Predictions of a model fitted to DFT for materials that may not exist.

[an ML model of the study of a defect (r2SCAN, against HSE06's band edges)] Na3Li(CO3)2 (C2/m), interstitial B (remark: further charges may be stable): formation energy of the defect with the Fermi level at mid-gap, under growth conditions that favour it = 4.67 eV
[ML-r2SCAN+rVV10 with HSE06 band edges] monoclinic YCuTeSe (P2_1/c, no. 14), Te on the Se site, in the growth that favours it most (remark: further charges may be stable): formation energy (EF = Eg/2) = 0.22 eV
[ML-r2SCAN with HSE06 band edges] rhombohedral BaBe(CO3)2 (R-3c, no. 167), O vacancy defect, in the growth that favours it most (remark: further charges may be stable): formation energy (EF = Eg/2) = 2.20 eV
[an ML model of the study of a defect (r2SCAN+rVV10, against HSE06's band edges)] hexagonal NaNbS2 (P6_3/mmc, no. 194), interstitial H atom (remark: further charges may be stable): formation energy of the defect with the Fermi level at mid-gap, under growth conditions that favour it = 1.74 eV
[ML-r2SCAN with HSE06 band edges] SrLa2Al2O7 (I4/mmm), Si on La's site, in the growth that favours it most (remark: further charges may be stable): formation energy (EF = Eg/2) = 2.43 eV
[ML-r2SCAN+rVV10 with HSE06 band edges] cubic Sm3Au3Bi4 (I-43d, no. 220), Pm-on-Sm substitution, in the growth that favours it most (remark: further charges may be stable): formation energy (EF = Eg/2) = 0.00 eV
[ML-r2SCAN+rVV10 with HSE06 band edges] monoclinic Cu2Ga2Te3S (C2, no. 5), N-on-Te substitution, in the growth that favours it most (remark: further charges may be stable): formation energy (EF = Eg/2) = 1.95 eV
[an ML model of the study of a defect (r2SCAN, against HSE06's band edges)] trigonal SiO2 (silica) (P3_121, no. 152), interstitial H atom (remark: further charges may be stable): formation energy of the defect with the Fermi level at mid-gap, under growth conditions that favour it = 1.86 eV
[ML-r2SCAN with HSE06 band edges] YAuSnS3 (Pnma), N on S's site, in the growth that favours it most (remark: further charges may be stable): formation energy (EF = Eg/2) = 2.19 eV
[ML-r2SCAN+rVV10 with HSE06 band edges] Li4ZnP2 (Cc), As on P's site, in the growth that favours it most (remark: further charges may be stable): formation energy (EF = Eg/2) = 0.06 eV
[ML-r2SCAN+rVV10 with HSE06 band edges] YMgScSe4 (P-1), interstitial Se, in the growth that favours it most (remark: further charges may be stable): formation energy (EF = Eg/2) = 1.34 eV
[ML-r2SCAN with HSE06 band edges] Li3MgSiN3 (Pbca), interstitial N, in the growth that favours it most (remark: further charges may be stable): formation energy (EF = Eg/2) = 3.44 eV
[ML-r2SCAN with HSE06 band edges] orthorhombic BaSbO2Cl (Cmcm, no. 63), Au-on-Ba substitution, in the growth that favours it most (remark: further charges may be stable): formation energy (EF = Eg/2) = 1.19 eV
[ML-r2SCAN+rVV10 with HSE06 band edges] monoclinic ScAsTe3 (P2_1/m, no. 11), Te self-interstitial, in the growth that favours it most (remark: further charges may be stable): formation energy (EF = Eg/2) = 1.53 eV
[ML-r2SCAN with HSE06 band edges] tetragonal CaHfN2 (P4/nmm, no. 129), Ca self-interstitial, in the growth that favours it most (remark: further charges may be stable): formation energy (EF = Eg/2) = 1.55 eV
[ML-r2SCAN with HSE06 band edges] orthorhombic PbCO3 (lead carbonate) (Pnma, no. 62), interstitial H atom, in the growth that favours it most (remark: further charges may be stable): formation energy (EF = Eg/2) = 0.86 eV
[ML-r2SCAN with HSE06 band edges] monoclinic Ba2Y2O5 (C2/m, no. 12), F-on-O substitution, in the growth that favours it most (remark: further charges may be stable): formation energy (EF = Eg/2) = -0.98 eV
[ML-r2SCAN with HSE06 band edges] tetragonal CuBO2 (I-42d, no. 122), interstitial H atom, in the growth that favours it most (remark: further charges may be stable): formation energy (EF = Eg/2) = 2.18 eV
[ML-r2SCAN+rVV10 with HSE06 band edges] monoclinic FeTa2S6 (Cm, no. 8), Mn-on-Fe substitution, in the growth that favours it most (remark: further charges may be stable): formation energy (EF = Eg/2) = 0.05 eV
[an ML model of the study of a defect (r2SCAN, against HSE06's band edges)] orthorhombic Al2O3 (aluminum oxide) (Pbcn, no. 60), Cu-on-Al substitution (remark: further charges may be stable): formation energy of the defect with the Fermi level at mid-gap, under growth conditions that favour it = 0.99 eV
[ML-r2SCAN with HSE06 band edges] ZnGa2S4 (I-4), Cr on Zn's site, in the growth that favours it most (remark: further charges may be stable): formation energy (EF = Eg/2) = 0.92 eV
[ML-r2SCAN+rVV10 with HSE06 band edges] cubic Ca3ZnS4 (P-43m, no. 215), N-on-S substitution, in the growth that favours it most (remark: further charges may be stable): formation energy (EF = Eg/2) = 2.63 eV
[ML-r2SCAN with HSE06 band edges] orthorhombic MgSiAsSb (I2_12_12_1, no. 24), Sb on the As site, in the growth that favours it most (remark: further charges may be stable): formation energy (EF = Eg/2) = 0.00 eV
[an ML model of the study of a defect (r2SCAN+rVV10, against HSE06's band edges)] monoclinic Bi3SbTe6 (P2_1/m, no. 11), interstitial H atom (remark: further charges may be stable): formation energy of the defect with the Fermi level at mid-gap, under growth conditions that favour it = 1.28 eV
[ML-r2SCAN with HSE06 band edges] cubic magnesium phosphide, Ce-on-Mg substitution, in the growth that favours it most (remark: further charges may be stable): formation energy (EF = Eg/2) = 1.07 eV
[ML-r2SCAN with HSE06 band edges] triclinic Zn2ZrTiSi2O10 (P-1, no. 2), Ta-on-Zr substitution, in the growth that favours it most (remark: further charges may be stable): formation energy (EF = Eg/2) = -0.94 eV
[ML-r2SCAN+rVV10 with HSE06 band edges] hexagonal ScSb7S12 (P6_3, no. 173), H-on-S substitution, in the growth that favours it most (remark: further charges may be stable): formation energy (EF = Eg/2) = 1.19 eV
[ML-r2SCAN+rVV10 with HSE06 band edges] hexagonal WSiSe2S2 (P-6m2, no. 187), Al-on-Si substitution, in the growth that favours it most (remark: further charges may be stable): formation energy (EF = Eg/2) = 0.08 eV
[ML-r2SCAN with HSE06 band edges] orthorhombic Mg2HgGeS4 (Pmn2_1, no. 31), S vacancy defect, in the growth that favours it most (remark: further charges may be stable): formation energy (EF = Eg/2) = 1.75 eV
[ML-r2SCAN+rVV10 with HSE06 band edges] trigonal Ge2SeS (P3m1, no. 156), S self-interstitial, in the growth that favours it most (remark: further charges may be stable): formation energy (EF = Eg/2) = 0.95 eV
[an ML model of the study of a defect (r2SCAN+rVV10, against HSE06's band edges)] tetragonal MgZnTe2 (P-4m2, no. 115), Si-on-Te substitution (remark: further charges may be stable): formation energy of the defect with the Fermi level at mid-gap, under growth conditions that favour it = 2.47 eV
[ML-r2SCAN+rVV10 with HSE06 band edges] tetragonal MgCdSe2 (P-4m2, no. 115), P-on-Se substitution, in the growth that favours it most (remark: further charges may be stable): formation energy (EF = Eg/2) = 1.28 eV